Machine-learning estimates, not calculations

crystal & functional & remark & work of separation [J/m²] \\
\hline
Pm-3m Fe4N(111) on P63mc BeO(0001)B & ML-estimated r2SCAN+rVV10 & this method failed a lab check: work of separation & 2.86 \\
CaCu5-type ThIr$_{5}$(0001)/rhombohedral MoB$_{2}$(10$\bar{1}$4) junction & ML-estimated r2SCAN+rVV10 & - & 4.36 \\
Cmcm ZrGe2(010) on Pm-3m YbIn(111) & ML-estimated r2SCAN+rVV10 & - & 2.12 \\
SiC₂N₄(100) grown on K₂PtCl₆(100) & ML-estimated r2SCAN+rVV10 & - & 0.76 \\